LiH2F3 [Pnma] by ML-HSE06 -> refractive index anisotropy (Δn) 0.049
KSi3P3 [Pbam] by ML-r²SCAN+rVV10 shifted to the HSE06 gap -> absorption threshold for vertical transitions at α = 10 μm⁻¹ 2.99 eV
Hf4ScC5 [I4/m] by ML-r2SCAN -> imaginary part of the dielectric constant due to interband transitions at 5 eV 8.04
ZnxCd1−xSe (x = 0.125)/HgxCd1−xS (x = 0.1875) interface, strained to InP (001) by ML-HSE06 + SOC -> estimated energy gap of Zn0.125Cd0.875Se 1.41 eV